Estimates for ideal, clean interfaces

Ca3WO6(010) (P2_1/c)/Ba3As2O8(01-12) (R-3m) stack
functional: ML-predicted r²SCAN+rVV10
work of separation: 1.33 J/m²

In(101)–lithiophosphate-structured Li3PO4(110) interface
functional: ML-predicted r²SCAN+rVV10
remark: this method failed a lab check: a work of adhesion's change between two substrates
work of separation: 0.33 J/m²

MgBe2N2(0001) (P-3m1)/YPO4(110) (I4_1/amd) stack
functional: ML-predicted r²SCAN+rVV10
work of separation: 0.92 J/m²

Cs2PtCl6(100) (Fm-3m)/ScAlCO(01-12) (R-3m) stack
functional: ML-predicted r²SCAN+rVV10
work of separation: 0.27 J/m²

Fm-3m Pd(100) on Pmmn Cu3Sn(001)
functional: ML-predicted r²SCAN+rVV10
work of separation: 3.5 J/m²

Ag3Sn(001) (Pmmn)/RbAgO(110) (I4/mmm) stack
functional: ML-predicted r²SCAN+rVV10
remark: this method failed a lab check: work of separation
work of separation: 0.54 J/m²

PrHg(100) (Pm-3m)/ScAl3(100) (Pm-3m) stack
functional: ML-predicted r²SCAN+rVV10
work of separation: 2.14 J/m²

I41md NbAs(101) on Imma Zn2SnO4(101) [spinel (111)]
functional: ML-predicted r²SCAN+rVV10
remark: this method failed a lab check: work of separation
work of separation: 1.43 J/m²

Cr(110)–Ti-terminated orthorhombic perovskite-structured CaTiO3(010) interface
functional: ML-predicted r²SCAN+rVV10
remark: this method failed a lab check: a work of adhesion's change between two substrates
work of separation: 2.21 J/m²

LuRh2(100) (Fd-3m)/HfB2(0001) (P6/mmm) stack
functional: ML-predicted r²SCAN+rVV10
work of separation: 4.97 J/m²

Cu(111)–Sn-terminated orthorhombic perovskite-structured SrSnO3(010) interface
functional: ML-predicted r²SCAN+rVV10
remark: this method failed a lab check: a work of adhesion's change between two substrates
work of separation: 1.59 J/m²

Pm-3m ScAl3(111) on P-6m2 WN(0001)
functional: ML-predicted r²SCAN+rVV10
work of separation: 5.18 J/m²

Pm-3m PrMg(111) on Pm-3m PrCd(110)
functional: ML-predicted r²SCAN+rVV10
work of separation: 1.9 J/m²

CrB(111) (Cmcm)/Na(100) (Im-3m) stack
functional: ML-predicted r²SCAN+rVV10
work of separation: 1.34 J/m²

CaTi2O4(010) (Cmcm)/CuBSe2(110) (I-42d) stack
functional: ML-predicted r²SCAN+rVV10
remark: this method failed a lab check: work of separation
work of separation: 1.11 J/m²

AlB2(10-12) (P6/mmm)/Zn2SnO4(001) (Imma) [spinel (100)] stack
functional: ML-predicted r²SCAN+rVV10
remark: this method failed a lab check: work of separation
work of separation: 2.24 J/m²